Provenance: each value below was estimated by a machine-learned model emulating the named method, and none was calculated or measured. Some random noise has been added.

Note that the ML-predicted r²SCAN film-substrate work of separation (including relaxation, with the impurity remaining on the surface where it is more stable) for Cr(110) on MgO(110) (rock salt structure) with titanium at an areal density of 12.1 nm^-2 trapped beneath the film (remark: not checked against measurements) is 2.39 J/m2.
Result for the Zr-W pair (Zr_Si–W_Ge) in zinc-blende Si0.5Ge0.5 (F-43m, an ordered alloy), ML-predicted HSE06 level, binding energy of the complex for neutral pair from neutral constituents (> 0 is attractive): 1.7 eV.
The table lists the ML-predicted HSE06 E$_{b}$ (positive if bound) for neutral pair from neutral constituents for a Sr-for-Zn substitution complexed with a Pd interstitial defect (Sr$_{Zn}$–Pd$_{i}$) in cubic ZnS as 0.9 eV.
ML-predicted HSE06 complex binding energy (neutral defects, positive means attraction) for a magnesium–calcium defect pair (Mg_Ge–Ca_Si) in zinc-blende Si0.5Ge0.5 (chemically ordered alloy): 2.5 eV.
As for a Sb_{O}-Cu_{i} pair in alpha-aluminum(III) oxide, the E_b for neutral defects (> 0 is attractive) with ML-predicted HSE06 comes out at about 4.1 eV.
We consider the RhIn/Si(001) interface with an extra zirconium atom between lattice sites (remark: an idealized interface), for which the ML-predicted r²SCAN minimum segregation energy (interface minus semiconductor interior, at the most favourable site) is -2.7 eV.
Entry for a layer of Os(0001) on a substrate of Nb2O5(110) (B-type pentoxide structure) with 9.5e14 atoms/cm² of nitrogen sandwiched between them (remark: this method failed a lab check: a work of adhesion's change between two substrates): ML-predicted r²SCAN+rVV10 separation energy per unit area (after relaxation, impurity kept on the side that minimizes the energy) = 0.78 J/m2.
We consider the (Li_i–V_Cd) defect complex in zinc-blende CdTe, for which the ML-predicted HSE06 E_bind (positive means attraction) for neutral defects is 2.2 eV.
When tin on a host lattice site at the plane of contact between CaGe (CrB type) and Si(001) (remark: an idealized interface) is treated with ML-predicted r²SCAN, the interface segregation energy (referenced to the dopant inside the semiconductor, negative if the best interface site attracts it) is -0.7 eV.
Applied to one chromium atom in an interstitial position at an interface site in the ZrVSi (relaxed from COD 9008332)/Si(001) stack (remark: an idealized interface), ML-predicted r²SCAN gives the solute segregation energy (energy with the dopant at its preferred interface site less that with it in the semiconductor) as -2.2 eV.
For the segregation energy of the Sr (fcc)/Si(001) heterointerface hosting sulfur at a site normally held by Si (remark: an idealized interface), ML-predicted r²SCAN yields -3.4 eV.
This section concerns the Ni(111)/LiTaO3(11-20) (lithium niobate structure) junction incorporating a sheet density of 1.1e15 oxygen atoms per cm² (remark: not checked against measurements), whose film-substrate work of separation (including relaxation, with the impurity remaining on the surface where it is more stable) in ML-predicted r²SCAN is about 0.09 J/m2.
For the association energy for neutral defects (energy released on pairing) for the complex formed by a Zr-for-Zn substitution and a Li-for-In substitution in IGZO (P2/m, an ordered alloy), the ML-predicted HSE06 value is about 4.2 eV.
Note that the ML-predicted r²SCAN+rVV10 separation energy per unit area (after relaxation, impurity kept on the side that minimizes the energy) for B-terminated TaB2(0001) (aluminium diboride structure) covered first with 2.3 oxygen atoms per square nanometre and then with Cu(001) (remark: this method has passed no lab check, and failed one on pairs that react) is about 2.6 J/m2.
The ML-predicted r²SCAN+rVV10 functional places the film-substrate work of separation (including relaxation, with the impurity remaining on the surface where it is more stable) for an overlayer of Ag(111) on VN(001) (rock salt structure) with 6.0 atoms of fluorine per square nanometre at the buried interface (remark: this method has passed no lab check, and failed one on pairs that react) at 1.3 J/m2.
What does ML-predicted r²SCAN give for the segregation energy (negative when the best interface site is more stable than a site inside the semiconductor) of niobium at an interstitial site at the buried interface of Al-covered Si(001) (remark: an idealized interface)? -1.21 eV.
